Estimates, from a fitted model

# ML-estimated polycrystalline bulk modulus [GPa]; ML-estimated Debye temperature θ_D [K]; ML-estimated thermal conductivity [W m⁻¹ K⁻¹]
Dy2Ti2S7 87, 327, 0.9
ZnCoSb 101, 320, 19
Be2Si3 (space group Pnnm) 100, 703, 20
Tm2Ir2S7 107, 282, 5.1
Ti2InCu2 119, 344, 14
CaAl2P2O7 69, 478, 2.9
Mg2YBiO6 144, 489, 4.2
Sm3As0.21S0.79 57, 209, 2.1
CdPdO3 166, 364, 5.4
Mg0.24Ag0.76 88, 222, 240
Lu3In3Si2Au 87, 234, 14
As4Li2O11 89, 511, 6.7
Dy2Ge4CN6 (space group P21/c) 116, 436, 4.4
Pd(SO3)2 18.2, 244, 5.1
MnAlSc2 84, 413, 16
PtSe 104, 192, 11